ML-r2SCAN gives the palladium/N-terminated diamond(111) interface a specific interfacial energy of 4.61 J/m^2.
ML-r2SCAN predicts that a-Ga0.94Ta0.06O1.56 (remark: a learned potential made the glass) has an energy of formation (E_form) of -2.30 eV atom⁻¹.
ML-r²SCAN+rVV10 on a learned potential's paths predicts that fluorine vacancy diffusion in CeI2F (P63/mmc) (ion charge: -1, path: the easiest) has a migration barrier of 0.95 eV.
ML-r²SCAN with HSE06 band edges predicts that Ge_i in Cd2GeSe4 (Pnma) (remark: further charges may be stable) has a (0/-1) defect level above the top of the valence band of 1.59 eV.
ML-r2SCAN predicts that Ca6CBi2 (Fm-3m) has a heat of formation of -0.60 eV atom⁻¹.
ML-HSE06 gives the (22-1) surface plane of SnIrS (P21/c) (from the bulk band edges) an ionization potential (IP) of 4.97 eV.
ML-r2SCAN gives Sc3Be2In3Hg4Te15 (P3m1) (remark: without LO-TO splitting) a highest Γ-point phonon frequency of 474 cm⁻¹.
an ML model of a dielectric-dependent hybrid + SOC predicts that the β-Al0.5In0.25Ga1.25O3/β-(Al0.625Ga0.375)2O3 heterojunction, strained to β-Al1.25In0.5Ga0.25O3 (−201) (remark: this method failed a lab check) has a VBO (β-Al0.5In0.25Ga1.25O3 − β-Al1.25Ga0.75O3) of 0.40 eV.
ML-r2SCAN predicts that SrRu2Sn2B (C2/m) has a heat of formation of -0.43 eV atom⁻¹.
ML-r²SCAN+rVV10 gives Cs7O2Cl3 (I4/mmm) a hole mass of 1.58 m₀.
ML-r2SCAN predicts that the (111) surface of Y2ScGa2 (P4/mmm) has an E_vac − EF of 3.60 eV.
ML-r2SCAN gives Mg3Ga3Se4S2 (P-62m) (remark: without LO-TO splitting) a highest Γ-point phonon frequency of 370 cm⁻¹.